Bi2MoO6 (P1) by ML-DFT-r2SCAN -> electronic permittivity 5.67
Pd(111)/YSi(111) by ML-r2SCAN+rVV10 (remark: this method failed a lab check) -> work of separation 3.89 J/m²
orthorhombic In2HfO5 (Pna21, orthorhombic) by ML-r2SCAN+U -> hole mass 6.0 m_e
orthorhombic Ba2VN3 (Cmce, orthorhombic) by ML-DFT-r2SCAN -> mean lattice thermal conductivity with one isotope of each element at 300 K by the Boltzmann equation in r2SCAN 2.07 W/(m K)
hexagonal Si (P63/mmc, hexagonal), Y(i) by ML-r2SCAN with HSE06 band edges (remark: further charges may be stable) -> transition level above valence band (+1/0) 0.73 eV
melt-quenched amorphous HfO$_{2}$-Bi$_{2}$O$_{3}$-GeO$_{2}$ (19.1 mol% GeO$_{2}$ and 12.4 mol% Bi$_{2}$O$_{3}$, balance HfO$_{2}$) by ML-r2SCAN+rVV10 (remark: a learned potential made the glass) -> Young's modulus 103 GPa
hexagonal K6MnN3 (P-6, hexagonal) by ML-DFT-r2SCAN (remark: without LO-TO splitting) -> highest zone-center phonon 772 cm-1
(10-14) rhombohedral In39Si2Sn9Ir surface (R-3c, rhombohedral) by ML-DFT-r2SCAN -> work function 4.07 eV
a-La0.41Al0.27Si0.17Sc0.15O1.585 by ML-DFT-HSE06 (remark: a learned potential made the glass) -> predicted gap with tail states 5.41 eV
BN(0001) [P63/mmc]/GeO2(10-11) [P3121] interface by ML-r2SCAN+rVV10 with HSE06 band edges -> valence offset (film less substrate) 3.11 eV
triclinic AgMnPO4 (P-1, triclinic) by ML-r2SCAN+U -> predicted band gap 2.13 eV
magnesium in copper at 600 K by ML-DFT-r2SCAN -> free energy of segregation to grain boundaries -0.46 eV
Ba2In2O5(100) [Ima2]/Y3TaO7(010) [C2221] interface, coincidence cell 2 by ML-r2SCAN+rVV10 with HSE06 band edges -> valence offset (film less substrate) 1.15 eV
Ni2CuAl (I4/mmm) by ML-DFT-r2SCAN -> plasma frequency 6.28 eV
C4H6O6Cd (P21/c) by ML-DFT-HSE06 -> predicted band gap 4.69 eV
Pd(111) on V-ended VB2(0001) (aluminium diboride structure) by ML-r2SCAN+rVV10 (remark: this method failed a lab check) -> work of separation 5.44 J/m²